Throughout this document, values are a machine-learned model's estimates of what the named functional would produce, not calculations or measurements. Some random noise has been added.

Question: For Li substituting for Ga immediately neighbouring the Se_Sb substitutional defect in GaSb, what is the defect-pair binding energy (all species neutral, positive for attraction) in surrogate HSE06? Answer: about 2.1 eV.
If surrogate HSE06 is used for the 1NN complex of the Pd_Te substitutional defect with the Be-on-Te substitution in monolayer MoTe2, the resulting neutral-state binding energy is 0.86 eV.
We consider the nearest-neighbour pair of Sb on the Mo sublattice and a single vanadium adatom in monolayer MoS2, for which the surrogate HSE06 defect-pair binding energy (all species neutral, positive for attraction) is 2.8 eV.
The pair stabilization energy (energy saved by combining two neutral defects into a neutral complex) obtained with surrogate HSE06 for the Nb interstitial immediately neighbouring Zr substituting for Cd in zinc-blende CdTe is 1.6 eV.
With exchange and correlation described by surrogate HSE06, the pairwise binding energy for the 1NN complex of the La_Ga substitutional defect with Ni at a site normally held by Ga in β-Ga2O3 (remark: all defects neutral) is about 0.0 eV.
System: Be occupying one W site directly beside the Pt_W substitutional defect in monolayer WSe2 (remark: all defects neutral); functional: surrogate HSE06; defect-defect binding energy: 2.0 eV.
